Estimated by a model fitted to DFT

Task: estimate the estimated HSE06 result for a Li atom at an interstitial site beside As in place of one Ge atom in α-Ge.
Answer: binding energy when E_F lies at the valence band's top -0.33 eV

Task: estimate the estimated HSE06 result for Al on the Ge site paired with S on the O site in quartz-type GeO2 (remark: shallow levels aren't counted).
Answer: thermodynamic +1/0 level above the valence band 2.22 eV